Neural-network predictions for real and hypothetical materials (not calculations).

We ran ML-r²SCAN on trigonal ordered Sn0.25Ge0.75S2 (P-3m1, No. 164) and found that its formation energy from the elements is -0.36 eV per atom.

We ran ML-HSE06 on a learned potential's paths on potassium vacancy migration in orthorhombic Bi2AlLiK2 (Ibam, No. 72) (ion charge: 3, path: the easiest) and found that its migration barrier is 0.45 eV.